Machine-learning estimates, not calculations

ML-estimated HSE06 predicts that a nearest-neighbor pair of a H atom at an interstitial site and an In atom occupying a Hf site in polar orthorhombic HfO2 has a binding energy (positive if they attract) (Fermi level at mid-gap) of 0.4 eV.